Estimated by a model fitted to DFT

BP (100) on a BeF2 (10-11) substrate; estimated r2SCAN+rVV10; work of separation 1.3 J/m²